These calculated values have been blurred a little, so none is exact

wurtzite gallium nitride in P6$_{3}$mc, Mn$_{\mathrm{Ga}}$–Si$_{\mathrm{Ga}}$ complex | approximate HSE06 | pair binding energy for neutral defects (positive means attraction): 2.06 eV
monoclinic hafnium oxide in P2$_{1}$/c, Si$_{\mathrm{Hf}}$–Y$_{\mathrm{Hf}}$ complex | approximate HSE06 (remark: some electrons of Si_Hf–Y_Hf(-2) may be the host's own) | pair binding energy for Si$_{\mathrm{Hf}}^{-}$ + Y$_{\mathrm{Hf}}^{-}$ -> (Si$_{\mathrm{Hf}}$-Y$_{\mathrm{Hf}}$)$^{2-}$ (positive means attraction): 0.25 eV